an ML model of a dielectric-dependent hybrid with spin–orbit coupling gives β-Al0.75In0.25GaO3/β-(Al0.75Ga0.25)2O3, coherently strained to (001)-oriented β-Ga2O3 (remark: this method failed a lab check) an electron barrier from the first layer into the second of 0.82 eV.

ML-r2SCAN predicts that the (1 0 2) surface of WFe5P3 in #38 has a surface energy of 1.58 J/m2.

ML-r2SCAN gives Sr9Nb2Te3O21 in #29 a static dielectric constant of 19.3.

ML-r2SCAN+rVV10 with HSE06 band edges gives Au(111) on MgWO4(010) (wolframite structure) an electron barrier of 1.75 eV.

ML-r2SCAN predicts that Ca5TiPd4 in #123 has a bulk modulus of 51.2 GPa.

ML-HSE06 on a learned potential's paths gives Sr_i diffusion in β-strontium monoaluminate in #182 (ion charge: 2, path: the easiest) a migration barrier of 1.10 eV.

ML-r2SCAN+rVV10 gives non-crystalline Si9Se74Te17 (remark: a learned potential made the glass) a density of 4.33 g/cm³.

ML-HSE06 predicts that non-crystalline 77.3SiO2–16.6Al2O3–6.1La2O3 (mol%) (remark: a learned potential made the glass) has a predicted gap with tail states of 5.68 eV.